Learned estimates of DFT results for known or invented materials

With ML-r2SCAN+rVV10, we obtain for hexagonal YCuO2(11-20) on an orthorhombic Ba2ZnAs2(010) substrate (remark: this method failed a lab check) an ideal work of separation (W_sep) of 1.01 J/m2.
Calculations on Pm-3m Na3OCl(100) on Pcca BiGaO3(001) with ML-r2SCAN+rVV10 (remark: this method failed a lab check) yield an ideal work of separation (W_sep) of 1.42 J/m2.
With ML-r2SCAN+rVV10, we obtain for Heusler Co2MnGe(100) on a tetragonal BaTiO3(100) substrate (remark: this method failed a lab check) an ideal work of separation (W_sep) of 3.20 J/m2.
Calculations on Fm-3m MnS(100) on F-43m YPdSb(110) with ML-r2SCAN+rVV10 (remark: this method failed a lab check) yield an ideal work of separation (W_sep) of 0.99 J/m2.